Crystal, Space group, Functional, Frequency of the highest polar LO mode [cm⁻¹]
SnZr₂F₁₂, I4₁/acd, ML-r²SCAN, 694
Sr₄NaSb₃O₁₂, Im3̄m, ML-r²SCAN, 784